Formula	Symmetry	Functional	Remark	Result
SrAgMgV2	P-62m	ML-r²SCAN	-	energy of formation 0.1 eV per atom
Si75H12N7Ti6 glass (2.071 g/cm3)	-	ML-r2SCAN+rVV10	a learned potential made the glass	formation energy 0.0 eV/atom